Machine-learning estimates, not calculations

We ran ML-predicted r2SCAN+rVV10 on Pm-3m Cu₃Au(100) on an I4/mmm MoSi₂(110) substrate and found that its work of separation is 3.54 J/m^2.
When P4/nmm BiOCl(001) on a F-43m Li₂AgSb(110) substrate is calculated with ML-predicted r2SCAN+rVV10, the work of separation is 0.52 J/m^2.
We ran ML-predicted r2SCAN+rVV10 on C2/c Cu₆Sn₅(001) on a Fd-3m Ge(100) substrate (remark: this method failed a lab check: work of separation) and found that its work of separation is 1.71 J/m^2.
We ran ML-predicted r2SCAN+rVV10 on I4/mmm Ba₂ZrO₄(001) on a Pm-3m BaZrO₃(100) substrate and found that its work of separation is 2.72 J/m^2.
When I4/mmm In(101) on P6/mmm LaGa2(10-11) is calculated with ML-predicted r2SCAN+rVV10, the work of separation is 1.56 J/m^2.
When F-43m AlSb(100) on a F-43m LiAlGe(110) substrate is calculated with ML-predicted r2SCAN+rVV10, the work of separation is 0.95 J/m^2.
We ran ML-predicted r2SCAN+rVV10 on Pnma Ni₂Si(100) on a Pn-3m Ag₂O(110) substrate (remark: this method failed a lab check: work of separation) and found that its work of separation is 2.49 J/m^2.
When I41md NbAs(001) on P21/m ZrSe3(001) is calculated with ML-predicted r2SCAN+rVV10 (remark: this method failed a lab check: work of separation), the work of separation is 2.28 J/m^2.